Predictions of a model fitted to DFT for known or invented materials (not first-principles results).

We ran ML-r2SCAN meta-GGA on Y₅LiS₈ in I4̄ and found that its average LO phonon energy is 35.7 meV. When K₂La₉Hf₃Ag₃Se₂₁S in P6₃ is calculated with ML-r2SCAN+rVV10 and r2SCAN, the average LO phonon energy is 22.8 meV.